Machine-learning estimates, not calculations

Formula  Method  Remark  Result
I4/mcm Fe$_2$B (101) deposited on P6$_3$/mmc Hf$_2$S (10$\bar{1}$2)  ML-predicted r2SCAN+rVV10  -  interface separation energy 3.82 J m-2
Im-3m W(110) on Imma BaPbO3(121)  ML-predicted r2SCAN+rVV10  this method failed a lab check: work of separation  interface separation energy 4.12 J m-2
Fm$\bar{3}$m CoSi$_2$ (111) deposited on Fd$\bar{3}$m Si (100)  ML-predicted r2SCAN+rVV10  this method failed a lab check: work of separation  interface separation energy 2.3 J m-2
Pm-3m NbIr3(111) on Fm-3m Ir(111)  ML-predicted r2SCAN+rVV10  -  interface separation energy 6.05 J m-2
R$\bar{3}$m CuInO$_2$ (01$\bar{1}$2) deposited on F$\bar{4}$3m CdS (110)  ML-predicted r2SCAN+rVV10  -  interface separation energy 1.11 J m-2
P6/mmm MgB$_2$ (10$\bar{1}$1) deposited on Fm$\bar{3}$m Co$_2$FeAl (100)  ML-predicted r2SCAN+rVV10  -  interface separation energy 4.23 J m-2
F$\bar{4}$3m BAs (110) deposited on P4mm BaTiO$_3$ (210)  ML-predicted r2SCAN+rVV10  -  interface separation energy 0.94 J m-2
F$\bar{4}$3m BAs (110) deposited on Pbam PbZrO$_3$ (100)  ML-predicted r2SCAN+rVV10  -  interface separation energy 0.71 J m-2
Pnma TiSi (110) deposited on P3$_1$21 GeO$_2$ (01$\bar{1}$1)  ML-predicted r2SCAN+rVV10  this method failed a lab check: work of separation  interface separation energy 2.21 J m-2
Pm$\bar{3}$m NbRh$_3$ (100) deposited on Cmcm HfGe$_2$ (001)  ML-predicted r2SCAN+rVV10  -  interface separation energy 4.17 J m-2
rock salt-structured NbN (001) covered by TiAl (101)  ML-predicted r2SCAN+rVV10  this method has passed no lab check, and failed one on pairs that react  work of interfacial separation per unit area 2.38 J m-2
Cmcm TaB (001) deposited on C2/m Sc$_2$Si$_2$O$_7$ (110)  ML-predicted r2SCAN+rVV10  this method failed a lab check: work of separation  interface separation energy 1.54 J m-2
P4/mmm TiAl (101) deposited on Pm$\bar{3}$n Mo$_3$Si (100)  ML-predicted r2SCAN+rVV10  -  interface separation energy 4.08 J m-2
Pm-3m TiIr3(100) on Fm-3m DyH2(111)  ML-predicted r2SCAN+rVV10  -  interface separation energy 3.42 J m-2
Fm$\bar{3}$m Pt (110) deposited on P$\bar{3}$m1 Ta$_2$C (0001)  ML-predicted r2SCAN+rVV10  -  interface separation energy 6.24 J m-2
F$\bar{4}$3m BeTe (100) deposited on Fm$\bar{3}$m MnSe (100)  ML-predicted r2SCAN+rVV10  -  interface separation energy 0.97 J m-2
I4/mmm TiAl$_3$ (001) deposited on R$\bar{3}$m PtCoO$_2$ (01$\bar{1}$2)  ML-predicted r2SCAN+rVV10  -  interface separation energy 3.66 J m-2
spinel-structured MgGa$_2$O$_4$ (001) covered by Os (0001)  ML-predicted r2SCAN+rVV10  this method failed a lab check: a work of adhesion's change between two substrates  work of interfacial separation per unit area 1.17 J m-2
P4/mmm MnPd (001) deposited on Fm$\bar{3}$m Co$_2$FeGa (100)  ML-predicted r2SCAN+rVV10  -  interface separation energy 5.12 J m-2
P4/mbm Mo3B2(201) on P42/mnm CrO2(110)  ML-predicted r2SCAN+rVV10  -  interface separation energy 2.66 J m-2
P6$_3$/mmc Ti$_3$Al (10$\bar{1}$0) deposited on P$\bar{6}$m2 MoC (10$\bar{1}$0)  ML-predicted r2SCAN+rVV10  -  interface separation energy 5.37 J m-2
Fm$\bar{3}$m Pd (111) deposited on Fd$\bar{3}$m ZnAl$_2$O$_4$ (111)  ML-predicted r2SCAN+rVV10  this method failed a lab check: work of separation  interface separation energy 2.52 J m-2
Fd-3m YNi2(100) on Pna21 LiB3O5(100)  ML-predicted r2SCAN+rVV10  this method failed a lab check: work of separation  interface separation energy 1.59 J m-2
W-terminated CuAl2-structured W$_2$B (001) covered by Ba (110)  ML-predicted r2SCAN+rVV10  this method has passed no lab check, and failed one on pairs that react  work of interfacial separation per unit area 2.1 J m-2
Fm$\bar{3}$m LaSb (100) deposited on Fm$\bar{3}$m Au (111)  ML-predicted r2SCAN+rVV10  -  interface separation energy 1.56 J m-2
Fm$\bar{3}$m ZrN (100) deposited on R$\bar{3}$m BaTiF$_6$ (11$\bar{2}$0)  ML-predicted r2SCAN+rVV10  this method failed a lab check: work of separation  interface separation energy 1.29 J m-2
P$\bar{3}$m1 PtSe$_2$ (0001) deposited on Fm$\bar{3}$m Pt (111)  ML-predicted r2SCAN+rVV10  -  interface separation energy 1.59 J m-2
Fm$\bar{3}$m HfN (100) deposited on Im$\bar{3}$m Cs (110)  ML-predicted r2SCAN+rVV10  -  interface separation energy 0.33 J m-2
P63/mmc Lu(10-11) on F-43m GaSb(110)  ML-predicted r2SCAN+rVV10  this method failed a lab check: work of separation  interface separation energy 2.29 J m-2
R$\bar{3}$c LaAlO$_3$ (10$\bar{1}$4) deposited on R$\bar{3}$c Cr$_2$O$_3$ (01$\bar{1}$2)  ML-predicted r2SCAN+rVV10  -  interface separation energy 1.45 J m-2
Si$_3$N$_4$ (10$\bar{1}$0) (β-silicon nitride type) covered by Sn (100)  ML-predicted r2SCAN+rVV10  this method failed its lab check  work of interfacial separation per unit area 1.04 J m-2
Pm$\bar{3}$m CoGa (110) deposited on P4mm PbTiO$_3$ (210)  ML-predicted r2SCAN+rVV10  this method failed a lab check: work of separation  interface separation energy 1.41 J m-2